# A fitted model's guesses for possibly hypothetical materials

K8HfNb7O24 in R3m, (0001) surface
functional: ML-r²SCAN
adsorption energy of H by r2SCAN: -1.98 eV

yttrium scandium selenide YSc2Se in Cmcm, #63, (010)-oriented surface
functional: ML-BEEF-vdW, on RPBE's structures
adsorption energy of H by BEEF-vdW: -0.89 eV

manganese gallium molybdenum carbide MnGa4Mo3C2 in R3m, #160, (10-11)-oriented surface
functional: ML-RPBE
adsorption energy of H by RPBE: -0.35 eV

tantalum lanthanum carbide Ta4La2C in Fd-3m, #227, (111)-oriented surface
functional: ML-r²SCAN
adsorption energy of H by r2SCAN: -1.14 eV

ThSiSe in I4/mmm, #139, (213)-oriented surface
functional: ML-r²SCAN
adsorption energy of H by r2SCAN: -0.32 eV

hafnium nitride Hf3N2 in R-3m, #166, (0001)-oriented surface
functional: ML-r²SCAN
adsorption energy of N by r2SCAN: -3.16 eV

VOsRh6 in R-3m, (0001) surface
functional: an ML model of the study of adsorption in HSE06 (starting from r²SCAN's structures)
adsorption energy of S by HSE06: -2.30 eV

Sc8Ti16In3Pd9 intermetallic in Immm, #71, (010)-oriented surface
functional: ML-RPBE
adsorption energy of C by RPBE: 0.64 eV

Tb3Sn2In3 in P-62m, (0001) surface
functional: ML-RPBE
adsorption energy of C by RPBE: 2.56 eV

vanadium cobalt silicide V2CoSi6 in C222, #21, (010)-oriented surface
functional: ML-RPBE
adsorption energy of CH3 by RPBE: 0.59 eV

TiAs in P63/mmc, (10-12) surface
functional: ML-RPBE
adsorption energy of H by RPBE: -0.58 eV

zirconium tantalum phosphide ZrTa5P6 in C2/m, #12, (131)-oriented surface
functional: an ML model of the study of adsorption in HSE06+D4 (starting from r²SCAN's structures)
adsorption energy of CO by HSE06+D4: -1.65 eV

In2Zn2Sb in Cmmm, (010) surface
functional: ML-RPBE
adsorption energy of H by RPBE: 0.53 eV

Nb6V2Ir2Pt2C5 in P63/mmc, #194, (10-10)-oriented surface
functional: an ML model of the study of adsorption in HSE06+D4 (starting from r²SCAN's structures)
adsorption energy of O by HSE06+D4: -1.73 eV

ZrTiO4 in C2/m, (001) surface
functional: an ML model of the study of adsorption in HSE06 (starting from r²SCAN's structures)
adsorption energy of H2O by HSE06: -0.65 eV

hafnium gallium nitride Hf4GaN3 in P63/mmc, #194, (0001)-oriented surface
functional: an ML model of the study of adsorption in HSE06+D4 (starting from r²SCAN+rVV10's structures)
adsorption energy of CO by HSE06+D4: -3.21 eV

HfO6Ge in P4/mmm, #123, (001)-oriented surface
functional: ML-RPBE
adsorption energy of H by RPBE: -0.68 eV

TiSn2 in Fddd, (131) surface
functional: an ML model of the study of adsorption in HSE06 (starting from r²SCAN's structures)
adsorption energy of O by HSE06: -1.69 eV

potassium molybdenum oxide KMoO3 in Pm-3m, #221, (100)-oriented surface
functional: an ML model of the study of adsorption in HSE06 (starting from r²SCAN's structures)
adsorption energy of H by HSE06: -0.29 eV

copper lanthanum germanide Cu4LaGe in Pnma, #62, (100)-oriented surface
functional: ML-RPBE
adsorption energy of H by RPBE: -0.47 eV

HfMn intermetallic in P4/mmm, #123, (101)-oriented surface
functional: ML-RPBE
adsorption energy of OH by RPBE: -1.82 eV

PtGe (platinum monogermanide) in C2/m, #12, (11-1)-oriented surface
functional: an ML model of the study of adsorption in HSE06+D4 (starting from r²SCAN's structures)
adsorption energy of S by HSE06+D4: -0.60 eV

Pr3ZrP3SeS13 in P-1, #2, (010)-oriented surface
functional: ML-RPBE
adsorption energy of H by RPBE: 0.90 eV

PdRuSe in Cmcm, (100) surface
functional: ML-RPBE
adsorption energy of H by RPBE: -0.01 eV